About these data: all values are estimated by a machine-learned model of the named method and are neither calculated nor measured. Some random noise has been added.

Method: ML-r2SCAN; property: work of separation after relaxation; structure: an overlayer of Li(110) on rock salt-type HfC(110) with 9.3e14 atoms/cm² of Zr at the buried interface (remark: not checked against measurements); value: 1.80 J/m².
Within ML-r2SCAN+rVV10, the work of separation (relaxed, with the impurity staying on whichever surface gives the lower energy) for the Pb(001)-on-Ti-ended 211 MAX-type Ti2AlC(0001) interface carrying Mg at 13.5 atoms per nm² (remark: this method has passed no lab check, and failed one on pairs that react) comes to about 1.5 J/m².
If you need the relaxed work of separation for the Na(110)-on-N-ended TaN(11-21) (ε-TaN structure) interface carrying B at a dose of 9.5e14 cm^-2 (remark: this method has passed no lab check, and failed one on pairs that react), ML-r2SCAN+rVV10 gives 1.8 J/m².
The predicted relaxed work of separation for the Mo(110)/HfO2(101) (tetragonal zirconia structure) boundary decorated with Zr at a coverage of 0.89 ML (remark: this method failed a lab check: a work of adhesion's change between two substrates), using ML-r2SCAN+rVV10, is 2.2 J/m2.
System: Sn(100)/Co-ended FeSi-type CoSi(111) with 3.8 atoms/nm² of O between film and substrate (remark: not checked against measurements); functional: ML-r2SCAN; work of adhesion (energy per area to part the interface into relaxed surfaces, leaving the impurity where the energy is lower): 1.0 J/m².
We consider an interface holding an amount of N equivalent to 1/3 ML between Co(0001) and rock salt-type TiC(110) (remark: not checked against measurements), for which the ML-r2SCAN separation energy per unit area (after relaxation, impurity kept on the side that minimizes the energy) is 4.1 J/m2.
Based on ML-r2SCAN+rVV10, the film-substrate work of separation (including relaxation, with the impurity remaining on the surface where it is more stable) for Ta(110)/tetragonal zirconia-type ZrO2(101) with C at 3/4 monolayer coverage between film and substrate (remark: this method failed a lab check: a work of adhesion's change between two substrates) is estimated at about 0.4 J/m2.
In ML-r2SCAN, the relaxed separation work associated with Pd(111) on ZnWO4(010) (wolframite structure) with Si at 5.8 atoms per nm² where the two meet (remark: not checked against measurements) is 0.4 J/m2.
When Zr(0001) on A-type sesquioxide-type La2O3(0001) with C at a coverage of 0.67 ML where the two meet (remark: not checked against measurements) is treated with ML-r2SCAN, the work of separation after relaxation is about 1.5 J/m2.
ML-r2SCAN+rVV10 | Au(111) on Re-ended rhenium diboride-type ReB2(0001) with F at 0.86 monolayer coverage trapped beneath the film (remark: this method has passed no lab check, and failed one on pairs that react) | relaxed separation work | 0.34 J/m2
When the Cu3Au(111)/rutile-type IrO2(101) interface after the addition of 1/2 ML of Mg (remark: this method has passed no lab check, and failed one on pairs that react) is treated with ML-r2SCAN+rVV10, the work of separation (relaxed, with the impurity staying on whichever surface gives the lower energy) is 1.4 J/m2.
Question: For Pt(111) on Pt-ended delafossite-type PtCoO2(0001) with F at a dose of 4.2e14 cm^-2 between them (remark: not checked against measurements), what is the work of separation after relaxation in ML-r2SCAN? Answer: 2.0 J/m2.
This section concerns V(110)/TiO2(100) (rutile structure) with 11.1 atoms/nm² of Cl between film and substrate (remark: not checked against measurements), whose work of separation (relaxed separated slabs minus the joined interface, per unit area, with the impurity on its preferred side) in ML-r2SCAN is 0.4 J/m².
With the ML-r2SCAN+rVV10 functional, the interfacial work of separation (both surfaces relaxed, impurity retained by the one that binds it more strongly) for Pd(001) in contact with CdF2(111) (fluorite structure) across an interface containing N at an areal density of 6.4 nm^-2 (remark: this method failed a lab check: a work of adhesion's change between two substrates) works out to 0.80 J/m2.
